Output of a DFT surrogate for known or invented materials (not calculations).

Calculations on TlGeTaS₅ in P-1 with ML-GW (G0W0 from r2SCAN) yield a predicted band gap of 1.79 eV.

Calculations on thulium(III) bromide (TmBr₃) in P6₃/m with ML-HSE06 yield an electronic permittivity of 3.83.

With ML-r2SCAN with HSE06's shift, we obtain for amorphous Cu64Y20La16 oxide (remark: a learned potential made the glass; this method failed a lab check) a predicted Tauc gap of 3.65 eV.

With ML-r2SCAN+rVV10, we obtain for BiOBr(001) with a rhombohedral GeTe(11-20) overlayer (remark: this method failed a lab check) a work of separation of 0.24 J/m².

With ML-r2SCAN+U and HSE06, we obtain for Sr₃Co₂O₄Cl₂ in I4/mmm an electronic permittivity of 3.80.

Calculations on NaBr(110)/YCuO₂(10-10) with ML-r2SCAN+rVV10 with HSE06 band edges yield a valence offset (film less substrate) of -1.51 eV.

Calculations on PtSc6Ga2O8 in P21 with ML-r2SCAN yield a mean electron mass of 0.88 electron masses.

With ML-r2SCAN+rVV10 with HSE06 band edges, we obtain for Na₃OCl(100) with a MnPt(001) overlayer (remark: this method failed a lab check) an electron barrier of 0.50 eV.

With ML-r2SCAN, we obtain for Co₃NiIr₉RuRh₁₅ in I4/mmm a plasma frequency of 4.59 eV.

With ML-r2SCAN+rVV10, we obtain for MgF₂(100) with a TiSi₂(010) [Cmcm] overlayer (remark: this method failed a lab check) a work of separation of 0.79 J/m².

With ML-r2SCAN+rVV10, we obtain for Rb₃SmN₂ in P-43m (remark: 4f levels left out) a predicted band gap of 0.88 eV.

With ML-r2SCAN+D3, we obtain for amorphous Si₂₅As₃₀Se₂₁S₂₄ (at.%) (remark: a learned potential made the glass) a predicted gap without tail states of 2.04 eV.

With ML-r2SCAN with HSE06 band edges, we obtain for VIr3 on SiGe(001) (remark: this method failed a lab check) an electron barrier of 0.77 eV.

Calculations on amorphous Mg₂₂Se₇₈ (at.%) with ML-r2SCAN+rVV10 (remark: a learned potential made the glass) yield a formation energy of -0.39 eV/atom.

With ML-r2SCAN, we obtain for Li₇I₆Br in R3 a predicted band gap of 4.92 eV.

With ML-r2SCAN, we obtain for the (11-26) surface of In8Te3MoO20 in R3c a surface energy of 0.71 J/m².